| formula | method | result |
|---|---|---|
| Bi2O2Se (101) (I4/mmm) deposited on ZrO2 (001) (P42/nmc) | ML-r²SCAN+rVV10 with HSE06 band edges | barrier height for holes going from Bi2O2Se to ZrO2 3.5 eV |
| CaSnO3 (001) (Pnma) deposited on ThNiSn (110) (F-43m) | ML-r²SCAN+rVV10 with HSE06 band edges | barrier height for holes going from CaSnO3 to ThNiSn -3.6 eV |
| C2/c Li3TaO4(001) on R-3m Al4C3(0001) | ML-r²SCAN+rVV10 with HSE06 band edges | barrier height for holes going from Li3TaO4 to Al4C3 -3.4 eV |
| LiNbO2 (0001) (P63/mmc) deposited on Ag3AsS4 (010) (Pmn21) | ML-r²SCAN+rVV10 with HSE06 band edges | barrier height for holes going from LiNbO2 to Ag3AsS4 1.3 eV |